Surrogate-model predictions

[ML-r2SCAN+rVV10] tetragonal calcium tungstate (001)/monoclinic zirconium trisulfide (001): work of separation = 0.25 J/m²
[ML-r2SCAN+rVV10] titanium disilicide (111) (Fddd)/tantalum nitride (10-10) (P-62m): work of separation = 3.11 J/m²
[ML-r2SCAN+rVV10] I4/mmm TiAl3(101) on P6/mmm CoSn(20-21): work of separation = 2.96 J/m²
[ML-r2SCAN+rVV10] Sr-terminated strontium zirconate (101) (orthorhombic perovskite type) with a nickel monoaluminide (110) overlayer (remark: this method failed a lab check: a work of adhesion's change between two substrates): work of separation = 1.44 J/m²
[ML-r2SCAN+rVV10] Cmcm HfSi2(010) on Fm-3m Rb2TeCl6(111) (remark: this method failed a lab check: work of separation): work of separation = 1.71 J/m²
[ML-r2SCAN+rVV10] cubic radium(110)/hexagonal tungsten carbide (10-10): work of separation = 2.2 J/m²
[ML-r2SCAN+rVV10] hexagonal NbAu2(11-20)/tetragonal iron palladium (001): work of separation = 4.12 J/m²
[ML-r2SCAN+rVV10] hexagonal lutetium(0001)/trigonal BaMg2Sb2(0001) (remark: this method failed a lab check: work of separation): work of separation = 1.56 J/m²
[ML-r2SCAN+rVV10] R-3m Sr2NI(10-14) on Pnma PbCl2(001): work of separation = 0.54 J/m²
[ML-r2SCAN+rVV10] orthorhombic Pb2OClF(010)/cubic cadmium selenide (110): work of separation = 0.35 J/m²
[ML-r2SCAN+rVV10] orthorhombic Hf3AlN(001)/cubic strontium zirconate (110) (remark: this method failed a lab check: work of separation): work of separation = 2.04 J/m²
[ML-r2SCAN+rVV10] cubic niobium monoxide (100)/hexagonal tungsten mononitride (10-12): work of separation = 4.67 J/m²
[ML-r2SCAN+rVV10] cubic cesium hydride (110)/cubic magnesium oxide (100): work of separation = 0.37 J/m²
[ML-r2SCAN+rVV10] orthorhombic iridium monosilicide (011)/orthorhombic Zr3AlN(001): work of separation = 3.74 J/m²
[ML-r2SCAN+rVV10] cubic LiZn(110)/hexagonal niobium digermanide (10-10): work of separation = 2.09 J/m²
[ML-r2SCAN+rVV10] monoclinic strontium pyroborate (001)/monoclinic HgCdO2(11-1): work of separation = 0.77 J/m²